Rough figures, taken from calculations and perturbed at random

formula & space group & case & functional & remark & result \\
\hline
CdTe & - & migration of the $\mathrm{As_{Te}}$–$\mathrm{V_{Te}}$ pair, +1 charge state & approximate r2SCAN & - & migration barrier (in all three dimensions) 1.16 eV \\
corundum (Al$_2$O$_3$) & - & complex of Zn substituting for Al and H at an interstitial site ($\mathrm{Zn_{Al}}$–$\mathrm{H_{i}}$) & approximate HSE06 & - & transition level below conduction band (+2/+1) 7.83 eV \\
HfO$_2$ & #29 & S interstitial migration, polar orthorhombic, -2 charge state & approximate r2SCAN & - & migration barrier (along [0 0 1]) 0.86 eV \\
2H-WSe$_2$ & #194 & complex of Nb substituting for W and a Se monovacancy (NbW–VSe) & approximate HSE06 & - & binding energy (positive if they attract) (Fermi level at the valence band's top) 0.1 eV \\
InGaZnO$_4$ & #10 & complex of N substituting for O and a Zn antisite on the Ga site (NO–ZnGa), modeled as an ordered alloy & approximate HSE06 & - & binding energy (positive if they attract) (between neutral defects) 0.36 eV \\
α-quartz SiO$_2$ & #154 & complex of Mg substituting for Si and Mg substituting for Si (MgSi–MgSi) & approximate HSE06 & Mg_Si–Mg_Si can rearrange into a lower defect & binding energy (positive if they attract) (Fermi level at mid-gap) -0.03 eV \\
wurtzite GaN & P63mc & C on Ga's site next to Mn on Ga's site & approximate HSE06 & - & transition level below conduction band (+3/+2) 2.79 eV \\
HfZrO$_4$ & #7 & complex of La substituting for Hf and Y substituting for Hf (LaHf–YHf), modeled as an ordered alloy & approximate HSE06 & the host may rearrange around La_Hf–Y_Hf(+2); the host may rearrange around La_Hf–Y_Hf(+1) & transition level above valence band (+2/+1) 0.44 eV \\
4H-SiC & #186 & complex of B substituting for C and Ga substituting for Si (BC–GaSi) & approximate HSE06 & - & binding energy (positive if they attract) (B_C(0) + Ga_Si(0) → B_C–Ga_Si(0)) 1.44 eV \\
β-Ga$_2$O$_3$ & #12 & complex of Ge substituting for Ga and N substituting for O (GeGa–NO) & approximate HSE06 & Ge_Ga–N_O(+5) is lower with its parts further apart; Ge_Ga–N_O(+5) may not be converged; the host may rearrange around Ge_Ga–N_O(+3) & transition level above valence band (+5/+3) 0.55 eV \\
YOF & #166 & Br interstitial migration, rhombohedral, +1 charge state & approximate r2SCAN & - & migration barrier (in all three dimensions) 1.6 eV \\
bixbyite In2O3 & Ia-3 & Mg on In's site next to a vacancy of In & approximate HSE06 & - & transition level above valence band (-1/-3) 2.62 eV \\
wurtzite ZnO & P63mc & Cl on O's site next to N on O's site & approximate HSE06 & - & binding energy (positive if they attract) (Cl_O(+1) + N_O(-1) → Cl_O–N_O(0)) 0.83 eV \\
MgO & - & magnesium divacancy (VMg–VMg) & approximate HSE06 & v_Mg–v_Mg(-4) may not be converged & binding energy (positive if they attract) (Fermi level at mid-gap) -1.79 eV \\
beta-Si$_3$N$_4$ & #176 & nitrogen–silicon divacancy (VN–VSi) & approximate HSE06 & v_Si can rearrange into a lower defect & binding energy (positive if they attract) (v_N(+1) + v_Si(-1) → v_N–v_Si(0)) 4.11 eV \\
LaAlO$_3$ & #167 & Ga interstitial migration, rhombohedral, +1 charge state & approximate r2SCAN & - & migration barrier (in all three dimensions) 0.96 eV \\